Surrogate-model predictions

monoclinic tantalum diantimonide (001) on a tetragonal titanium aluminide (101) substrate
functional: surrogate r2SCAN+rVV10
interface separation energy: 3.26 J/m²

tetragonal Nb<sub>4</sub>O<sub>5</sub>(201) on a face-centered cubic nickel(111) substrate
functional: surrogate r2SCAN+rVV10
interface separation energy: 2.64 J/m²

Tl(0001) on Ti-ended Ti2SC(0001) (211 MAX structure)
functional: surrogate r2SCAN+rVV10
remark: this method has passed no lab check, and failed one on pairs that react
work of interfacial separation per unit area: 2.3 J/m²

Pnnm RuAs2(010) on P63/mmc K3Sb(10-10)
functional: surrogate r2SCAN+rVV10
interface separation energy: 0.66 J/m²

P4/mmm NbRu(101) on P63mc Ru7B3(10-10)
functional: surrogate r2SCAN+rVV10
interface separation energy: 5.25 J/m²

tetragonal dinickel boride (211) on an orthorhombic tin sesquisulfide (001) substrate
functional: surrogate r2SCAN+rVV10
remark: this method failed a lab check: work of separation
interface separation energy: 1.34 J/m²

L10 platinum manganese (110) on a cubic rubidium bromide (110) substrate
functional: surrogate r2SCAN+rVV10
remark: this method failed a lab check: work of separation
interface separation energy: 0.56 J/m²

hexagonal titanium diboride (0001) on a pyrite-type copper disulfide (110) substrate
functional: surrogate r2SCAN+rVV10
interface separation energy: 5.19 J/m²